ML estimates for known or invented materials (not first-principles results):

lanthanum yttrium scandium germanide LaY4Sc3Ge8 (Cm); ML-DFT (r2SCAN); shear modulus 50 GPa